Surrogate-model predictions

According to ML-estimated HSE06, In on Si moving with a neighbouring V_Si [-2] in SiC (4H) has a hopping barrier for long-range diffusion of 3.75 eV.

At the ML-r2SCAN level, mobile interstitial F in Pt (Fm-3m) (fcc) shows a migration energy of 1.07 eV.

At the ML-predicted r2SCAN level, interstitial Nb in charge state +4 in GaN (P63mc) (wurtzite) shows an energy barrier for diffusion (excluding formation) of 1.82 eV.

At the estimated r2SCAN level, Re on the Mg site paired with a Mg vacancy with charge +1 in rock-salt MgO shows a long-range migration barrier of 3.4 eV.

According to ML-predicted HSE06, mobile interstitial Zr in the 0 charge state in CdTe (zinc-blende) has a rate-limiting migration barrier of 1.14 eV.

According to ML-estimated HSE06, interstitially diffusing Co [+1] in GeO2 (P3121) (α-quartz) has a long-range migration barrier of 0.26 eV.

At the surrogate r2SCAN level, the Sr interstitial [+2] in orthorhombic Si2N2O shows a migration enthalpy of 1.16 eV.

According to surrogate HSE06, Zn migration by the interstitial mechanism in C (Fd-3m) (diamond-cubic, charge 0) has a migration energy of 2.31 eV.

According to ML-predicted r2SCAN, Sn(i) [+2] in La2O3 (hexagonal) has a rate-limiting migration barrier of 1.44 eV.

At the ML-predicted HSE06 level, the +2 state of mobile interstitial Sr in wurtzite ZnO shows a migration barrier of 0.66 eV.

According to surrogate r2SCAN, Ta on interstitial sites carrying total charge +3 in HfSiO4 (I41/amd) (zircon-type) has a migration enthalpy of 0.68 eV.

At the surrogate r2SCAN level, Be on interstitial sites carrying total charge +2 in zinc-blende ZnS shows an activation energy for migration of 0.84 eV.

At the ML-predicted r2SCAN level, Be on interstitial sites carrying total charge 0 in BN (zinc-blende) shows a migration energy of 1.53 eV.

According to estimated r2SCAN, the +2 state of interstitial Ti atoms in ZrO2 (P42/nmc) (tetragonal) has a migration barrier of 2.3 eV.

At the ML-estimated r2SCAN level, interstitial Bi in the +3 charge state in HfZrO4 (Pc) (ordered ferroelectric) shows a hopping barrier for long-range diffusion of 1.92 eV.

At the estimated r2SCAN level, the Ag_Si–V_Si complex in CoSi2 (Fm-3m) (fluorite-type) shows an activation energy for migration of 1.78 eV.